an ML model of a dielectric-dependent hybrid + spin-orbit coupling gives the LaY₀.₂₅Al₀.₇₅O₃/Pb₀.₅Sr₀.₅TiO₃ heterojunction (substrate: YLuO₃(001)) (remark: this method failed a lab check) an electron barrier from the first layer into the second of -2.68 eV. an ML model of a dielectric-dependent hybrid + spin-orbit coupling gives the PbTiO₃/PbSnO₃ heterojunction (substrate: CaZr₀.₅Hf₀.₅O₃(001)) (remark: this method failed a lab check) an electron barrier from the first layer into the second of 0.23 eV. an ML model of a dielectric-dependent hybrid + spin-orbit coupling predicts that the β-AlGa₀.₇₅In₀.₂₅O₃/β-Ga₀.₅Al₁.₅O₃ heterojunction (substrate: β-Ga₂O₃(010)) (remark: this method failed a lab check) has an electron barrier from the first layer into the second of 0.85 eV. an ML model of a dielectric-dependent hybrid + spin-orbit coupling predicts that NaTaO3/LaYO3 on BaZr0.5Sn0.5O3(001) (remark: this method failed a lab check) has an electron barrier from the first layer into the second of 2.84 eV. an ML model of a dielectric-dependent hybrid + spin-orbit coupling gives the BaTi₀.₂₅Hf₀.₇₅O₃/CaSnO₃ heterojunction (substrate: LaScO₃(001)) (remark: this method failed a lab check) an electron barrier from the first layer into the second of -0.44 eV. an ML model of a dielectric-dependent hybrid + spin-orbit coupling gives the LaSc₀.₂₅Al₀.₇₅O₃/Y₀.₅La₀.₅ScO₃ heterojunction (substrate: KNbO₃(001)) (remark: this method failed a lab check) an electron barrier from the first layer into the second of 0.32 eV. an ML model of a dielectric-dependent hybrid + spin-orbit coupling gives the β-Al₁.₂₅In₀.₅Ga₀.₂₅O₃/β-In₀.₂₅Al₀.₇₅GaO₃ heterojunction (substrate: β-Ga₂O₃(001)) (remark: this method failed a lab check) an electron barrier from the first layer into the second of 0.00 eV. an ML model of a dielectric-dependent hybrid + spin-orbit coupling gives the KTaO₃/AgSbO₃ heterojunction (substrate: SrTiO₃(001)) (remark: this method failed a lab check) an electron barrier from the first layer into the second of -2.10 eV.